Estimated by a model fitted to DFT

Within estimated HSE06, the Ti-on-Si substitution adjacent to Li at an interstitial site in 4H-SiC is found to have a Fermi-level-dependent binding energy at the valence band's top of 0.48 eV.